- CaLaGa4 [Immm, #71]: ML-r²SCAN E_form -0.70 eV per atom
- β-Al1.5In0.25Ga0.25O3/β-Al0.75In0.25GaO3 on β-Al0.75Ga1.25O3(010): an ML model of a dielectric-dependent hybrid + spin-orbit coupling (remark: this method failed a lab check) band offset VBM(β-Al1.5In0.25Ga0.25O3) − VBM(β-Al0.75In0.25GaO3) -0.23 eV
- aluminum lanthanum titanium oxide glass (La/(Al+La+Ti) = 0.29, Ti/(Al+La+Ti) = 0.1): ML-r²SCAN+rVV10 (remark: a learned potential made the glass) tensile modulus 107 GPa
- Tl2MnCl6 [Imma, #74]: ML-r²SCAN and r²SCAN+rVV10 ε_inf 5.46
- Nb6In6Cu3Ge13 [P21/m, #11]: ML-r²SCAN plasma energy 2.20 eV
- I-43d Cu15Si4(100) on Pc Ag2ZnSiO4(010): ML-r²SCAN+rVV10 with HSE06 band edges (remark: this method failed a lab check) Ec − EF at the interface 0.35 eV
- Hf2TeO6 [P-31m, #162]: ML-HSE06, on the structure from r²SCAN+rVV10 ε_inf 5.11
- Co3Cd/amorphous HfO2, with 7 O/nm² at the interface: ML-r²SCAN (remark: a learned potential made the glass) rigid work of separation 2.54 J/m^2
- Pr4Ti3O12(0001) (R-3) with a rhombohedral KLaTe2(0001) overlayer: ML-r²SCAN+rVV10 (remark: this method failed a lab check) work of separation 0.67 J/m^2
- BaHf0.75Ti0.25O3/Sr0.5Pb0.5Sn0.75Ti0.25O3 heterostructure, pseudomorphic on Sr0.5Ca0.5HfO3(001): an ML model of a dielectric-dependent hybrid + spin-orbit coupling (remark: this method failed a lab check) band offset VBM(BaHf0.75Ti0.25O3) − VBM(Sr0.5Pb0.5Sn0.75Ti0.25O3) -0.84 eV
- ordered CaSnSb0.5P1.5 [C2, #5]: ML-HSE06 with spin-orbit coupling where it matters, over all directions average electron effective mass 0.34 m0
- MgMo4O13 [Immm]: ML-r²SCAN (remark: without LO-TO splitting) highest phonon wavenumber at q = 0 (without LO–TO splitting) 996 cm^-1
- 1L-WS2/Rh(100) interface: ML-r²SCAN+rVV10 with HSE06 band edges (remark: this method failed a lab check) Ec − EF at the interface 0.96 eV
- cubic ZnAl2S4(110) with a cubic AuZn(100) overlayer, lattice match 2: ML-r²SCAN+rVV10 (remark: this method failed a lab check) work of separation 0.97 J/m^2
- In3SbAs4 [Pm-3m, #221]: ML-r²SCAN+rVV10 plasma energy 6.75 eV
- Li2ZrCl8 [C2/m]: ML-r²SCAN+rVV10 estimated bandgap energy 2.74 eV